Machine-learning estimates, not calculations

formula	system	theory	binding energy evaluated at mid-gap [eV]
polar orthorhombic HfO2	Mn atom at an interstitial site beside Zr in place of one Hf atom	ML-estimated HSE06	0.06